Crystal; Space group; Theory; Formation energy [eV/atom]
cubic Cs2CaSnBr6; Fm-3m; ML-r2SCAN+rVV10; -1.81
orthorhombic Rb2HfH6; Ama2; ML-DFT-r2SCAN; -0.38
Zr2PbC; P63/mmc; ML-r2SCAN+rVV10; -0.82
orthorhombic HfMo2N4; Ama2; ML-DFT-r2SCAN; -1.01
tetragonal Li2SrSiTe4; I-42m; ML-r2SCAN+rVV10; -1.00
Zr3SiN; Cmcm; ML-DFT-r2SCAN; -1.29
Y2CuN; Cmcm; ML-DFT-r2SCAN; -1.01
monoclinic K2Cr2PuS6; C2/m; ML-r2SCAN+rVV10; -1.44